Values estimated by a neural network for known or invented materials (not calculations)

Calculations on trigonal Cs2GdYSe4 (P-3m1, no. 164) with ML-r2SCAN+rVV10 yield a mean electron effective mass of 0.57 electron masses. With ML-r2SCAN, without spin-orbit coupling, over all directions, we obtain for KNa3RuO5 (C2/m) a mean electron effective mass of 17.0 electron masses. Calculations on Pd4Se3SBr8 (Cm) with ML-r2SCAN+rVV10 yield a mean electron effective mass of 0.75 electron masses. With ML-HSE06 with spin-orbit coupling where it matters, over all directions, we obtain for monoclinic CuMnGaSe3 (Cm, no. 8) a mean electron effective mass of 0.182 electron masses. With ML-r2SCAN+rVV10, we obtain for triclinic C5H8O5N2 (P-1, no. 2) a mean electron effective mass of 5.9 electron masses. With ML-DFT (r2SCAN), we obtain for monoclinic Cr15Ag3SbIrS25 (P21/m, no. 11) a mean electron effective mass of 3.0 electron masses. With ML-r2SCAN+rVV10, we obtain for monoclinic NaClBr4 (C2/c, no. 15) a mean electron effective mass of 1.73 electron masses. With ML-DFT (r2SCAN), we obtain for tetragonal K2Sr2Nb4O13 (I4/mmm, no. 139) a mean electron effective mass of 0.44 electron masses.